# Values estimated by a neural network for known or invented materials

With ML-hybrid DFT (HSE06), we obtain for RbGa2TiSbO8 in P4_2/m an estimated VBM–CBM gap of 4.2 eV.
With ML-hybrid DFT (HSE06), we obtain for ScVF7 in P321 an estimated VBM–CBM gap of 3.4 eV.
With ML-hybrid DFT (HSE06), we obtain for SrZn15S16 in Pmn21 an estimated VBM–CBM gap of 3.3 eV.
With ML-HSE06+D3, we obtain for BaSrPrNbO6 in P-1 (remark: 4f levels left out) an estimated VBM–CBM gap of 4.7 eV.
With ML-hybrid DFT (HSE06), we obtain for Rb2CdSnSe4 in I-42m an estimated VBM–CBM gap of 2.7 eV.
With an ML model of an optimally tuned hybrid with spin-orbit coupling, we obtain for BaCuSF in P4/nmm an estimated VBM–CBM gap of 3.2 eV.
Calculations on LiSrAl3N4 in I4_1/a with ML-hybrid DFT (HSE06) yield an estimated VBM–CBM gap of 4.2 eV.
Calculations on LaPrAl4Pt6 in C2/m with ML-hybrid DFT (HSE06) (remark: 4f levels left out) yield an estimated VBM–CBM gap of 0.0 eV.
Calculations on Cu23O12 in P-3m1 with ML-hybrid DFT (HSE06) yield an estimated VBM–CBM gap of 0.0 eV.
With ML-hybrid DFT (HSE06), we obtain for C15H14BrNO in P-1 an estimated VBM–CBM gap of 3.8 eV.
With ML-hybrid DFT (HSE06), we obtain for K3Tl3SrI8 in R-3m an estimated VBM–CBM gap of 4.0 eV.
With ML-G0W0 with spin-orbit coupling, we obtain for Sr4CdO5 in R-3m an estimated VBM–CBM gap of 4.5 eV.